Machine-learning estimates for real and hypothetical materials:

When orthorhombic CaEu2Al3Sn6 (F222, no. 22) is calculated with ML-r2SCAN, the room-temperature resistivity is 70 uOhm cm.
We ran ML-PBEsol on orthorhombic Ti3NiN (Cmcm, no. 63) and found that its room-temperature resistivity is 46.0 uOhm cm.
We ran ML-PBEsol + spin-orbit coupling on AgMg2Pt (Cmcm) and found that its room-temperature resistivity is 7.4 uOhm cm.
When orthorhombic RaPa2B12Pt10 (Pmmm, no. 47) is calculated with ML-PBEsol + spin-orbit coupling, the room-temperature resistivity is 49 uOhm cm.
We ran ML-r2SCAN on Ag2Nb (P63/mmc) and found that its room-temperature resistivity is 20.2 uOhm cm.
When orthorhombic ZnW (Imma, no. 74) is calculated with ML-PBEsol + spin-orbit coupling, the room-temperature resistivity is 16.2 uOhm cm.
When tetragonal PaRhAl4Si2 (P4/mmm, no. 123) is calculated with ML-r2SCAN, the room-temperature resistivity is 34.4 uOhm cm.
We ran ML-r2SCAN on monoclinic BiRh4Te7 (P21, no. 4) and found that its room-temperature resistivity is 120 uOhm cm.
When orthorhombic LaPtSn2 (Immm, no. 71) is calculated with ML-r2SCAN, the room-temperature resistivity is 39.7 uOhm cm.
We ran ML-PBEsol on orthorhombic Y2AlGe2 (Immm, no. 71) and found that its room-temperature resistivity is 28.4 uOhm cm.
When rhombohedral Sr2Y3P13Ru12Pt4 (R3m, no. 160) is calculated with ML-PBEsol, the room-temperature resistivity is 54 uOhm cm.
When ZrTi3Cr2Se4S (Ibam) is calculated with ML-PBEsol, the room-temperature resistivity is 142 uOhm cm.
We ran ML-PBEsol on Pd8In2Ge (P4/mmm) and found that its room-temperature resistivity is 11.4 uOhm cm.
When orthorhombic Sr3RhZn2 (Pnma, no. 62) is calculated with ML-r2SCAN, the room-temperature resistivity is 66 uOhm cm.
When tetragonal LiTa4Se8 (I4/mmm, no. 139) is calculated with ML-r2SCAN, the room-temperature resistivity is 139 uOhm cm.
We ran ML-PBEsol + spin-orbit coupling on rhombohedral As3Te4 (R-3m, no. 166) and found that its room-temperature resistivity is 31.1 uOhm cm.